## Ni<sub>4</sub>InY (F-43m, no. 216)
ML-DFT-r2SCAN results
remark: without LO-TO splitting
highest zone-center phonon: 286 cm⁻¹

## Mo<sub>3</sub>Ta<sub>2</sub>Y<sub>6</sub>As<sub>2</sub>O<sub>26</sub> (P-1, no. 2)
ML-DFT-r2SCAN results
electron effective mass: 6.4 electron masses